Within ML-r2SCAN+rVV10 with HSE06 band edges, cubic NaBr (100) with a hexagonal Ru (10$\bar{1}$0) overlayer (remark: this method failed a lab check) is found to have an n-type barrier height of 1.6 eV.

cubic NaCl (100) with a hexagonal Ti$_{3}$AlC$_{2}$ (0001) overlayer was studied in ML-r2SCAN+rVV10 with HSE06 band edges (remark: this method failed a lab check), where its n-type barrier height equals 0.7 eV.

Within ML-r2SCAN+rVV10 with HSE06 band edges, hexagonal MoTe$_{2}$ (0001) with a hexagonal Ti (10$\bar{1}$1) overlayer (remark: this method failed a lab check) is found to have an n-type barrier height of 0.5 eV.

rhombohedral PrAlO$_{3}$ (10$\bar{1}$4) with an orthorhombic Co$_{2}$Si (100) overlayer was studied in ML-r2SCAN+rVV10 with HSE06 band edges (remark: this method failed a lab check; 4f levels left out), where its n-type barrier height equals 1.8 eV.

Within ML-r2SCAN+rVV10 with HSE06 band edges, tetragonal AgAlTe$_{2}$ (110) with a hexagonal ZrNi$_{3}$ (10$\bar{1}$0) overlayer (remark: this method failed a lab check) is found to have an n-type barrier height of 1.0 eV.

cubic BaF$_{2}$ (111) with a cubic TiC (100) overlayer was studied in ML-r2SCAN+rVV10 with HSE06 band edges (remark: this method failed a lab check), where its n-type barrier height equals 3.0 eV.

Within ML-r2SCAN+rVV10 with HSE06 band edges, cubic MgSe$_{2}$ (100) with a trigonal Sb$_{2}$Te (0001) overlayer (remark: this method failed a lab check) is found to have an n-type barrier height of 1.2 eV.

Within ML-r2SCAN+rVV10 with HSE06 band edges, tetragonal TeO$_{2}$ (101) with a monoclinic HfTe$_{3}$ (10$\bar{1}$) overlayer (remark: this method failed a lab check) is found to have an n-type barrier height of 1.5 eV.

Within ML-r2SCAN+rVV10 with HSE06 band edges, orthorhombic Ba$_{3}$GeO (010) with an orthorhombic CuTe (001) overlayer (remark: this method failed a lab check) is found to have an n-type barrier height of 0.7 eV.

Within ML-r2SCAN+rVV10 with HSE06 band edges, orthorhombic SrH$_{2}$ (100) with a cubic TiN (100) overlayer, coincidence cell 2 (remark: this method failed a lab check) is found to have an n-type barrier height of 1.0 eV.

orthorhombic Sc$_{2}$Te$_{3}$ (001) with a tetragonal Nb$_{5}$Se$_{4}$ (100) overlayer was studied in ML-r2SCAN+rVV10 with HSE06 band edges (remark: this method failed a lab check), where its n-type barrier height equals 0.2 eV.

Within ML-r2SCAN+rVV10 with HSE06 band edges, Pbcn W2C(010) on P4mm BaTiO3(210) (remark: this method failed a lab check) is found to have an n-type barrier height of 0.2 eV.

orthorhombic BaCu$_{2}$Se$_{2}$ (100) with a cubic LiZn (111) overlayer was studied in ML-r2SCAN+rVV10 with HSE06 band edges (remark: this method failed a lab check), where its n-type barrier height equals 0.8 eV.

tetragonal TlInSe$_{2}$ (110) with a cubic ScNi$_{2}$ (111) overlayer was studied in ML-r2SCAN+rVV10 with HSE06 band edges (remark: this method failed a lab check), where its n-type barrier height equals -0.1 eV.

trigonal Ge$_{3}$N$_{4}$ (10$\bar{1}$0) with a rhombohedral Bi (01$\bar{1}$2) overlayer was studied in ML-r2SCAN+rVV10 with HSE06 band edges (remark: this method failed a lab check), where its n-type barrier height equals 2.2 eV.

Fm-3m ErAs(100) on P63/mmc CaIn2P2(0001) was studied in ML-r2SCAN+rVV10 with HSE06 band edges (remark: this method failed a lab check; 4f levels left out), where its n-type barrier height equals 1.1 eV.